Estimated by a model fitted to DFT

We ran ML-estimated HSE06 on N on O's site next to interstitial Cr in α-Al2O3 (R-3c) and found that its charge-neutral pair binding energy is 3.53 eV.
We ran surrogate r2SCAN on Nb(i) [+5] in Ga2O3 (β-phase) and found that its hopping barrier for long-range diffusion is 1.5 eV.
When Mg on Ga's site next to Sb on Ga's site in wurtzite GaN (P63mc) is calculated with estimated HSE06, the binding energy (Fermi level at the conduction band's bottom) is 0.9 eV.
We ran surrogate HSE06 on a scandium atom occupying a molybdenum site next to tungsten on the molybdenum site in bulk 2H-MoS2 and found that its stabilization energy of the pair in Sc_Mo(-2) + W_Mo(0) → Sc_Mo–W_Mo(-2) is -0.07 eV.